Estimated by a model fitted to DFT

When the hexagonal Ru(10-10)/monoclinic GdTaO4(001) interface is calculated with ML-predicted r2SCAN+rVV10 (remark: this method failed a lab check: work of separation), the W_sep is 1.6 J m-2.

When a film of Nb(110) on TiSi-ended Ti5Si3(10−11) is calculated with ML-predicted r2SCAN+rVV10 (remark: this method has passed no lab check, and failed one on pairs that react), the W_sep is 3.7 J m-2.

We ran ML-predicted r2SCAN+rVV10 on Fm-3m Fe3Si(110) on R3c BiFeO3(11-20) (remark: this method failed a lab check: work of separation) and found that its W_sep is 2.1 J m-2.

When Fm-3m Ca(111) on Im-3m Li(100) is calculated with ML-predicted r2SCAN+rVV10, the W_sep is 0.9 J m-2.

We ran ML-predicted r2SCAN+rVV10 on the monoclinic Nb6C5(11-1)/hexagonal LiO(0001) interface (remark: this method failed a lab check: work of separation) and found that its W_sep is 6.3 J m-2.

We ran ML-predicted r2SCAN+rVV10 on the rhombohedral Sb(0001)/orthorhombic HfSi2(001) interface and found that its W_sep is 0.8 J m-2.

We ran ML-predicted r2SCAN+rVV10 on I4/mmm NbGa3(101) on P63/mmc Ho(0001) and found that its W_sep is 3.2 J m-2.

When the orthorhombic Ba3GeO(010)/cubic GaP(100) interface is calculated with ML-predicted r2SCAN+rVV10, the W_sep is 1.3 J m-2.

When the orthorhombic SrSn(010)/rhombohedral Ti8C5(0001) interface is calculated with ML-predicted r2SCAN+rVV10, the W_sep is 1.7 J m-2.

We ran ML-predicted r2SCAN+rVV10 on the trigonal Ti3O(0001)/trigonal CaMg2N2(0001) interface (remark: this method failed a lab check: work of separation) and found that its W_sep is 1.8 J m-2.

We ran ML-predicted r2SCAN+rVV10 on the cubic SrO(100)/cubic La2Hf2O7(110) interface and found that its W_sep is 1.1 J m-2.

We ran ML-predicted r2SCAN+rVV10 on the rhombohedral B(10-11)/orthorhombic Ca2Ge(100) interface and found that its W_sep is 2.5 J m-2.

We ran ML-predicted r2SCAN+rVV10 on Fm-3m Ag(111) on Pm-3m SrTiO3(100) (remark: this method failed a lab check: work of separation) and found that its W_sep is 0.9 J m-2.

When P6/mmm MgB2(10-10) on P4/mbm Hf3Ge2(100) is calculated with ML-predicted r2SCAN+rVV10, the W_sep is 4.6 J m-2.

We ran ML-predicted r2SCAN+rVV10 on the hexagonal NbSi2(0001)/rhombohedral Ba3As2O8(0001) interface (remark: this method failed a lab check: work of separation) and found that its W_sep is 0.6 J m-2.

We ran ML-predicted r2SCAN+rVV10 on I-42m Ag2BaGeS4(100) on P4/mmm K2PtCl4(100) and found that its W_sep is 0.3 J m-2.